Estimated by a model fitted to DFT

formula; functional; remark; work of separation [J/m²]
film of In(101) on Ta₂Si(101); estimated r²SCAN+rVV10; -; 2.37
film of YNi₂(100) on Ba₂OTe(001); estimated r²SCAN+rVV10; this method failed a lab check: work of separation; 1.14
film of Pt(100) on SrPd₅(0001); estimated r²SCAN+rVV10; -; 3.93
film of Ti₃InN(100) on hexagonal NbN(101̄0); estimated r²SCAN+rVV10; -; 4.52
Fm-3m Al(100) on Pm-3m SmRh(110); estimated r²SCAN+rVV10; -; 2.93
Pnma SnSe(100) on R-3m RbHoSe2(10-11); estimated r²SCAN+rVV10; -; 0.31
Pnnm RuP2(001) on P3121 GeO2(10-10); estimated r²SCAN+rVV10; -; 2.84
Im-3m Nb(100) on P4/mmm MnIr(101); estimated r²SCAN+rVV10; -; 4.22
film of Cu₃TaTe₄(110) on Sr₂GeSe₄(010); estimated r²SCAN+rVV10; -; 0.64
film of cubic TaN(100) on WP₂(021); estimated r²SCAN+rVV10; -; 2.58
Na(110) on GeO2(110) (rutile structure); estimated r²SCAN+rVV10; this method failed a lab check: a work of adhesion's change between two substrates; 1.54
film of YPt₃(100) on Li₃TaO₄(001); estimated r²SCAN+rVV10; this method failed a lab check: work of separation; 1.46
film of K(110) on LaB₆(111); estimated r²SCAN+rVV10; -; 0.84
film of ScSi(111) on PtCoO₂(011̄2); estimated r²SCAN+rVV10; -; 3.02
film of Au(110) on TiO(001); estimated r²SCAN+rVV10; -; 2.57
film of V₂GaC(101̄0) on Nb₃Pt(110); estimated r²SCAN+rVV10; -; 3.16
film of CaPtO₃(110) on cubic C(100); estimated r²SCAN+rVV10; -; 3.48
film of GaBO₃(101̄1) on B(101̄1); estimated r²SCAN+rVV10; -; 2.12
film of TiSe₂(0001) on MgS(100); estimated r²SCAN+rVV10; this method failed a lab check: work of separation; 0.3
film of FeNi(001) on SiGe(110); estimated r²SCAN+rVV10; this method failed a lab check: work of separation; 2.8
film of ScPd₃(100) on Ni₃N(0001); estimated r²SCAN+rVV10; -; 3.98
YSi(010) covered by Hf(0001); estimated r²SCAN+rVV10; this method has passed no lab check, and failed one on pairs that react; 2.34
film of BaCu₂Se₂(101) on CaMg₂Bi₂(0001); estimated r²SCAN+rVV10; -; 0.74
film of CsCl(100) on PtP₂(100); estimated r²SCAN+rVV10; -; 0.6
film of Mo(111) on Rb₂Te(111); estimated r²SCAN+rVV10; this method failed a lab check: work of separation; 0.81
film of Ga(001) on TiIr₃(100); estimated r²SCAN+rVV10; -; 4.39
Fd-3m LaNi2(111) on Pm-3m YAg(111); estimated r²SCAN+rVV10; -; 2.62
film of NdGa₂(0001) on TmTl(100); estimated r²SCAN+rVV10; -; 2.62
Pm-3m FeRh(100) on Pnnm CaCl2(110); estimated r²SCAN+rVV10; this method failed a lab check: work of separation; 0.68
film of Ni(100) on NiAs(101̄0); estimated r²SCAN+rVV10; -; 3.24
film of CuAu(110) on Co₂MnSi(111); estimated r²SCAN+rVV10; -; 3.31
film of Sc₂C(0001) on cubic GaN(111)A; estimated r²SCAN+rVV10; this method failed a lab check: work of separation; 4.39